Surrogate-model predictions

According to estimated r2SCAN+rVV10, the Zn(0001)/Zr3GeO8(103) interface (remark: this method failed a lab check: work of separation) has a work of separation of 1.2 J/m².

At the estimated r2SCAN+rVV10 level, the cubic GaN(110)/SrTa2O6(001) interface shows a work of separation of 1.22 J/m².

According to estimated r2SCAN+rVV10, Cmcm ZrSi(010) on Cmcm Ta3N5(110) (remark: this method failed a lab check: work of separation) has a work of separation of 1.74 J/m².

At the estimated r2SCAN+rVV10 level, the TiAlN2(110) [rock salt (100)]/LiPd(10-10) interface shows a work of separation of 2.1 J/m².

According to estimated r2SCAN+rVV10, Pb(001) in contact with MgWO4(010) (remark: this method failed a lab check: a work of adhesion's change between two substrates) has a work of separation of 0.34 J/m².

According to estimated r2SCAN+rVV10, the Ru(10-10)/BeSe(110) interface (remark: this method failed a lab check: work of separation) has a work of separation of 1.77 J/m².

At the estimated r2SCAN+rVV10 level, the Ge2Sb2Te5(0001)/Ga4GeO8(20-1) interface shows a work of separation of 0.29 J/m².

At the estimated r2SCAN+rVV10 level, the Ta2GaC(0001)/AlN(0001)A interface (remark: this method failed a lab check: work of separation) shows a work of separation of 4.48 J/m².